Neural-network predictions for real and hypothetical materials

We ran ML-r²SCAN on Y4Ag2AuGa (R-3m) and found that its enthalpy of formation is -0.57 eV per atom. When C₄H₇CoN₃Te₆Se (P1̄, #2) is calculated with ML-r²SCAN+rVV10, the enthalpy of formation is -0.08 eV per atom.